Task: estimate the ML-r2SCAN shifted to the HSE06 gap result for CePdF6 in P-31c.
Answer: ordinary refractive index at 589 nm 1.86

Q: What does ML-r2SCAN+rVV10 shifted to the HSE06 gap give for CsInY2Br8 in R-3?
A: The ordinary refractive index at 589 nm is 1.93.

Task: estimate the ML-r2SCAN+U shifted to the HSE06 gap result for FeHfSbO6 in P42nm.
Answer: ordinary refractive index at 589 nm 2.08

Task: estimate the ML-r2SCAN shifted to the HSE06 gap result for barium chromate(V) in R-3m.
Answer: ordinary refractive index at 589 nm 2.13

Task: estimate the ML-r2SCAN shifted to the HSE06 gap result for Dion–Jacobson RbSr2Ta3O10.
Answer: ordinary refractive index at 589 nm 1.96

Task: estimate the ML-r2SCAN+rVV10 shifted to the HSE06 gap result for CdPuTeO6 in P-421m.
Answer: ordinary refractive index at 589 nm 2.15

Q: What does ML-r2SCAN shifted to the HSE06 gap give for Dy3BeAsS7 in P63?
A: The ordinary refractive index at 589 nm is 2.89.

Q: What does ML-r2SCAN shifted to the HSE06 gap + spin-orbit coupling give for KCaTeBr in R3m?
A: The ordinary refractive index at 589 nm is 2.14.

Q: What does ML-r2SCAN shifted to the HSE06 gap give for Na16V16Si3Te8S21 in P3m1?
A: The ordinary refractive index at 589 nm is 3.30.

Q: What does ML-r2SCAN+rVV10 shifted to the HSE06 gap give for K2GaBr4F in P4/mmm?
A: The ordinary refractive index at 589 nm is 1.78.

Task: estimate the ML-r2SCAN shifted to the HSE06 gap result for Bi14MoO24 in I4/m.
Answer: ordinary refractive index at 589 nm 2.54

Q: What does ML-r2SCAN shifted to the HSE06 gap give for YSc7Sb8As16 in R-3m?
A: The ordinary refractive index at 589 nm is 4.97.